ML estimates (not simulated directly).

At the ML-r2SCAN level, Co–B–C–N glass (42 at.% Co, 24 at.% B, 3 at.% C and 31 at.% N) (remark: a learned potential made the glass) shows a formation energy per atom (E_form) of 0.0 eV/atom. At the ML-r2SCAN+rVV10 level, Ta0.49La0.45Ge0.06Ox glass (remark: a learned potential made the glass) shows a formation energy per atom (E_form) of -3.3 eV/atom. According to ML-r2SCAN+rVV10, Sn–In–S glass (15 at.% Sn, 11 at.% In and 74 at.% S) (remark: a learned potential made the glass) has a formation energy per atom (E_form) of -0.2 eV/atom. According to ML-r2SCAN, Fe–Si–B glass (74 at.% Fe, 4 at.% Si and 22 at.% B) (remark: a learned potential made the glass) has a formation energy per atom (E_form) of 0.0 eV/atom.